## junction between In0.75Al0.25As0.1875P0.8125 and Al0.375In0.625P, coherently strained to (001)-oriented GaAs0.5P0.5
ML-HSE06+SOC results
remark: this method failed a lab check
band offset CBM(In0.625Al0.375P) − CBM(In0.75Al0.25As0.1875P0.8125): 0.0 eV

## Ga8NSb7 [F-43m]
ML-DFT-r2SCAN results
average linear thermal expansivity at room temperature: 8 ppm/°C

## Ga3La2Rh [Pmm2]
ML-DFT-r2SCAN results
free-carrier plasma frequency: 3.2 eV

## Ge2O7PuTl2 [P-421m], (101) slab
ML-DFT-r2SCAN results
ionization energy: 5.5 eV

## SnYb [P4/mmm]
ML-DFT-r2SCAN results
formation energy: -0.7 eV per atom

## AgBCaNi3 [P6/mmm], (10-11) slab
ML-DFT-r2SCAN results
specific surface energy: 1.6 J m-2

## CuO2Re2Se2Tl [C2/m]
ML-DFT-r2SCAN results
predicted VBM–CBM gap: 0.9 eV

## BaSrYTaO6 [P21]
ML-SCAN results
predicted VBM–CBM gap: 4.3 eV